Values estimated by a neural network for real and hypothetical materials (not first-principles results)

1. Al3MgAs3S (space group Pmn21): ML-HSEsol static relative permittivity 9.1
2. silver tetrachloropalladate(II) (Ag2PdCl4) (space group Cmce): ML-r2SCAN meta-GGA static relative permittivity 8.2
3. Ga2InCsAsP3 (space group Pm): ML-r2SCANh static relative permittivity 11.7
4. TiRu2Si (space group Fm-3m): ML-r2SCAN meta-GGA static relative permittivity 55.0
5. VPO4·H2O (space group C2/c): ML-r2SCAN+U and PBEsol+U static relative permittivity 8.1
6. Ca6TiO8 (space group Fm-3m): ML-r2SCAN meta-GGA static relative permittivity 14.7
7. TiCrSc2O6 (space group R3): ML-PBEsol+U static relative permittivity 19.5
8. ZnNa2F5 (space group C2/c): ML-r2SCAN+U and HSE06 static relative permittivity 6.6